Estimated by a model fitted to DFT

I-4 ZnAl2Te4(100) on Fm-3m SrS(100) by ML-r²SCAN+rVV10 → work of separation 0.26 J/m²
TiN(001) on TiSi2(001) (C54 structure) by ML-r²SCAN+rVV10 (remark: this method has passed no lab check, and failed one on pairs that react) → work of separation 1.94 J/m²
film of Rh(110) [Fm-3m] on ZrSi2(001) [Cmcm] by ML-r²SCAN+rVV10 → work of separation 4.75 J/m²
film of Ta2B(001) [I4/mcm] on W(100) [Pm-3n] by ML-r²SCAN+rVV10 → work of separation 6.24 J/m²
film of Pd2B(110) [Pnnm] on SnTe(110) [Fm-3m] by ML-r²SCAN+rVV10 (remark: this method failed a lab check: work of separation) → work of separation 1.46 J/m²
film of Ga2Te5(101) [I4/m] on BiO2(001) [C2/c] by ML-r²SCAN+rVV10 → work of separation 1.32 J/m²
film of B13C2(01-12) [R-3m] on NiSb2(010) [Pnnm] by ML-r²SCAN+rVV10 → work of separation 2.45 J/m²
film of ZrTe5(010) [Cmcm] on VNi3(101) [I4/mmm] by ML-r²SCAN+rVV10 → work of separation 2.24 J/m²
film of Cu2O(111) [Pn-3m] on InSe(0001) [P63/mmc] by ML-r²SCAN+rVV10 → work of separation 0.61 J/m²
C2/m BiSe2(100) on I-42d CuGaTe2(110) by ML-r²SCAN+rVV10 → work of separation 0.72 J/m²
film of V3Ge(110) [Pm-3n] on AgInO2(01-12) [R-3m] by ML-r²SCAN+rVV10 (remark: this method failed a lab check: work of separation) → work of separation 3.5 J/m²
film of ZrTe2(0001) [P-3m1] on Si(111) [Fd-3m] by ML-r²SCAN+rVV10 (remark: this method failed a lab check: work of separation) → work of separation 1.2 J/m²
film of TiSb2(101) [I4/mcm] on PtSe2(0001) [P-3m1] by ML-r²SCAN+rVV10 → work of separation 0.65 J/m²
film of FeNi3(100) [Pm-3m] on SnO2(100) [P42/mnm] by ML-r²SCAN+rVV10 (remark: this method failed a lab check: work of separation) → work of separation 2.61 J/m²
film of NiAl(110) [Pm-3m] on BeS(100) [F-43m] by ML-r²SCAN+rVV10 (remark: this method failed a lab check: work of separation) → work of separation 1.12 J/m²
Ni(001) on top of La2SiO5(−101) by ML-r²SCAN+rVV10 (remark: this method failed a lab check: a work of adhesion's change between two substrates) → work of separation 1.46 J/m²
film of ZnSe(110) [F-43m] on Al5C3N(0001) [P63/mmc] by ML-r²SCAN+rVV10 → work of separation 0.41 J/m²
R-3m NaInSe2(10-14) on Pm-3m SrZrO3(100) by ML-r²SCAN+rVV10 → work of separation 1.2 J/m²
film of NiB(111) [Cmcm] on Pd3Sn(100) [Pm-3m] by ML-r²SCAN+rVV10 → work of separation 3.67 J/m²
film of BaHfN2(001) [P4/nmm] on C(110) [Fd-3m] by ML-r²SCAN+rVV10 → work of separation 1.06 J/m²
film of WN(0001) [P-6m2] on In(101) [I4/mmm] by ML-r²SCAN+rVV10 → work of separation 3.05 J/m²
film of V5Si3(110) [I4/mcm] on SnO2(100) [P42/mnm] by ML-r²SCAN+rVV10 (remark: this method failed a lab check: work of separation) → work of separation 4.15 J/m²
film of TlBiS2(0001) [R-3m] on PbI2(0001) [P63mc] [4H polytype] by ML-r²SCAN+rVV10 → work of separation 0.2 J/m²
film of ScAl3(110) [Pm-3m] on InP(110) [F-43m] by ML-r²SCAN+rVV10 (remark: this method failed a lab check: work of separation) → work of separation 1.71 J/m²